Predictions of a model fitted to DFT for possibly hypothetical materials (not calculations)

SnO(001) (P4/nmm)/MgB4(101) (Pnma), coincidence cell 2; ML-r²SCAN+rVV10; shortest distance across: 2.39 Å
SrF2(110) (Fm-3m)/Bi2Te3(0001) (R-3m), coincidence cell 2; ML-r²SCAN+rVV10; shortest distance across: 3.32 Å
BiOBr(001) (P4/nmm)/TaRuSb(110) (F-43m); ML-r²SCAN+rVV10; shortest distance across: 2.65 Å
BaMg2P2(0001) (P-3m1)/GaAs(111)B (F-43m), coincidence cell 2; ML-r²SCAN+rVV10; shortest distance across: 2.35 Å
Sr2Ta2O7(010) (Cmcm)/YNi2(110) (Fd-3m); ML-r²SCAN+rVV10; shortest distance across: 2.00 Å
MoC(10-11) (P-6m2)/AuI(001) (P4_2/ncm); ML-r²SCAN+rVV10; shortest distance across: 2.69 Å
CuMnAs(001) (P4/nmm)/YOF(0001) (R-3m); ML-r²SCAN+rVV10; shortest distance across: 2.21 Å
Ta4AlC3(0001) (P6_3/mmc)/CaI2(0001) (P-3m1); ML-r²SCAN+rVV10; shortest distance across: 3.12 Å
I41/amd ZrSiO4(100) on F-43m AlP(110); ML-r²SCAN+rVV10; shortest distance across: 1.81 Å
TmIn3(100) (Pm-3m)/YAlO3(001) (Pnma); ML-r²SCAN+rVV10; shortest distance across: 2.16 Å
Ti3AlC(100) (Pm-3m)/LaAlO3(10-14) (R-3c); ML-r²SCAN+rVV10; shortest distance across: 1.92 Å
ZnO(10-10) (P6_3mc)/GaP(110) (F-43m); ML-r²SCAN+rVV10; shortest distance across: 1.89 Å
YCu5(11-21) (P6/mmm)/SrBi2O4(100) (C2/m); ML-r²SCAN+rVV10; shortest distance across: 2.05 Å
Nb(110) (Im-3m)/Hf5Si3(0001) (P6_3/mcm); ML-r²SCAN+rVV10; shortest distance across: 2.57 Å
Nb2GaC(0001) (P6_3/mmc)/Al2O3(01-12) (R-3c), coincidence cell 2; ML-r²SCAN+rVV10; shortest distance across: 2.16 Å
GaN(100) (F-43m)/ScAl3N4(010) (Cm) [wurtzite (11-20)]; ML-r²SCAN+rVV10; shortest distance across: 1.82 Å
AlInAs2(100) (P-4m2) [zincblende (110)]/GaAs(100) (F-43m); ML-r²SCAN+rVV10; shortest distance across: 2.42 Å
Ta6S(001) (C2/c)/RbMnF3(110) (Pm-3m); ML-r²SCAN+rVV10; shortest distance across: 2.01 Å
Pm-3n Mo3Ga(110) on R3m BaTiO3(11-20); ML-r²SCAN+rVV10; shortest distance across: 1.96 Å
Ba2ZnN2(001) (I4/mmm)/PbO(100) (Pbcm); ML-r²SCAN+rVV10; shortest distance across: 3.28 Å
P31c Si3N4(10-10) on Pnma MoO3(100); ML-r²SCAN+rVV10; shortest distance across: 1.66 Å
Ti2N(210) (P4_2/mnm)/CuAl2(101) (I4/mcm); ML-r²SCAN+rVV10; shortest distance across: 2.12 Å
NbIr3(100) (Pm-3m)/Fe3C(110) (Pnma), coincidence cell 2; ML-r²SCAN+rVV10; shortest distance across: 2.23 Å
Mg2Ge(110) (Fm-3m)/Zn2SnO4(010) (Imma) [spinel (110)]; ML-r²SCAN+rVV10; shortest distance across: 1.93 Å